Compound  Functional  Valence band offset Ev(film) − Ev(substrate) [eV]
LiC (101)/BaSnO₃ (110) interface  ML-r2SCAN+rVV10 with HSE06 band edges  0.21